Estimates, from a fitted model

Columns: ML-estimated band gap [electron-volts]; ML-estimated bulk modulus [GPa]; ML-estimated polycrystalline Young's modulus [GPa]; ML-estimated thermal conductivity [W/(m K)]; ML-estimated enthalpy of formation [eV/atom]
SrCdSiO4: 4.57, 101, 110, 2.27, -2.8
Bi3S2N0.75Br0.25O11: 3.64, 55, 61, 1.03, -1.3
NaYTl2SnS5: 2.00, 34.3, 49, 0.69, -1.1
Hf0.99Cu0.01S2: 2.00, 38.4, 65, 7.4, -1.8
Mg2CdZn2O5: 3.53, 125, 120, 9.4, -2.2
Zn0.87Cd0.13O: 2.88, 133, 110, 11.3, -1.7
Rb2NaCeCl6: 3.65, 20.4, 25, 0.82, -2.4
Ca3CrFeO6: 1.85, 138, 180, 2.96, -2.8
Se0.1Te0.9: 0.47, 20.3, 41, 1.25, -0.03
NdO3Si: 5.48, 134, 160, 2.50, -3.5
KHoSnS4: 2.47, 28.9, 38, 1.35, -1.4
Ag3As0.61Sb0.39S3: 1.94, 29.4, 20, 0.260, -0.17
Al0.26Ga0.74N: 3.95, 204, 290, 34.9, -1.0
LiAg3Se4: 1.04, 44.5, 30, 3.79, -0.32
Cs2LiYI0.04Cl5.96: 7.34, 21.9, 29, 0.72, -2.5
LiV2FeO7: 1.75, 72, 100, 2.99, -2.3